Machine-learning estimates, not calculations

ML-predicted r2SCAN+rVV10 gives orthorhombic V<sub>3</sub>B<sub>4</sub>(110) on top of β-BeO<sub>2</sub>H<sub>2</sub>(001) (remark: this method failed a lab check: work of separation) a work of separation of 0.73 J/m². ML-predicted r2SCAN+rVV10 predicts that hexagonal Hf(10-11) on top of rock-salt InTe(111) has a work of separation of 2.38 J/m². ML-predicted r2SCAN+rVV10 predicts that L21 Co<sub>2</sub>FeAl(110) on top of loellingite FeAs<sub>2</sub>(001) (remark: this method failed a lab check: work of separation) has a work of separation of 3.06 J/m². ML-predicted r2SCAN+rVV10 predicts that orthorhombic PtSi(101) on top of fcc Co(111) has a work of separation of 3.65 J/m². ML-predicted r2SCAN+rVV10 predicts that hexagonal InGaO<sub>3</sub>(11-20) on top of half-Heusler VFeSb(100) has a work of separation of 2.14 J/m². ML-predicted r2SCAN+rVV10 gives orthorhombic PtGe<sub>2</sub>(110) on top of cubic PdCu<sub>3</sub>(110) a work of separation of 2.84 J/m². ML-predicted r2SCAN+rVV10 predicts that cubic InP(110) on top of cubic Lu<sub>2</sub>Ti<sub>2</sub>O<sub>7</sub>(110) has a work of separation of 0.65 J/m². ML-predicted r2SCAN+rVV10 gives monoclinic TaTe<sub>2</sub>(20-1) on top of orthorhombic ScSi(010) a work of separation of 1.18 J/m². ML-predicted r2SCAN+rVV10 gives tetragonal MoO<sub>2</sub>(100) on top of monoclinic SrGa<sub>4</sub>O<sub>7</sub>(100) (remark: this method failed a lab check: work of separation) a work of separation of 1.62 J/m². ML-predicted r2SCAN+rVV10 predicts that P63/m Nb3Se4(11-20) on Fddd Ag2SO4(111) (remark: this method failed a lab check: work of separation) has a work of separation of 0.67 J/m². ML-predicted r2SCAN+rVV10 gives the Ga-ended Ti<sub>2</sub>GaC(0001)–Ni(111) interface (remark: this method has passed no lab check, and failed one on pairs that react) a work of separation of 4.27 J/m². ML-predicted r2SCAN+rVV10 predicts that cubic YP(100) on top of tetragonal CuAl<sub>2</sub>(110) has a work of separation of 1.56 J/m². ML-predicted r2SCAN+rVV10 gives Pm-3m HoMg(100) on P-3m1 HfSe2(0001) (remark: this method failed a lab check: work of separation) a work of separation of 1.8 J/m². ML-predicted r2SCAN+rVV10 gives β-PbF<sub>2</sub>(110) on top of γ-Sr<sub>2</sub>GeSe<sub>4</sub>(100) a work of separation of 0.58 J/m². ML-predicted r2SCAN+rVV10 predicts that tetragonal Ni<sub>2</sub>B(101) on top of AlB2-type YSi<sub>2</sub>(10-10) has a work of separation of 4.18 J/m². ML-predicted r2SCAN+rVV10 predicts that P63/mcm Zr5Ge3(10-10) on P-4m2 AlInP2(001) [zincblende (100)] (remark: this method failed a lab check: work of separation) has a work of separation of 2.6 J/m². ML-predicted r2SCAN+rVV10 gives tetragonal Sn(101) on top of cubic LaNi<sub>2</sub>(100) a work of separation of 2.52 J/m². ML-predicted r2SCAN+rVV10 gives trigonal Sc<sub>2</sub>C(0001) on top of rhombohedral RbErO<sub>2</sub>(10-14) (remark: this method failed a lab check: work of separation) a work of separation of 1.34 J/m². ML-predicted r2SCAN+rVV10 gives L12 HfIr<sub>3</sub>(100) on top of cubic GaP(110) (remark: this method failed a lab check: work of separation) a work of separation of 4.16 J/m². ML-predicted r2SCAN+rVV10 gives P63/mmc Ti3Al(10-10) on P42/mnm CrO2(100) a work of separation of 5.28 J/m². ML-predicted r2SCAN+rVV10 gives hexagonal SrCuAs(10-10) on top of cubic SrTiO<sub>3</sub>(100) a work of separation of 0.83 J/m². ML-predicted r2SCAN+rVV10 predicts that cubic YSe(100) on top of bcc Na(100) has a work of separation of 0.46 J/m². ML-predicted r2SCAN+rVV10 gives P-3m1 BaMg2Bi2(10-11) on P212121 ZnO2H2(001) a work of separation of 1.14 J/m². ML-predicted r2SCAN+rVV10 gives tetragonal SrMoO<sub>4</sub>(001) on top of orthorhombic KCuO<sub>2</sub>(010) a work of separation of 0.21 J/m².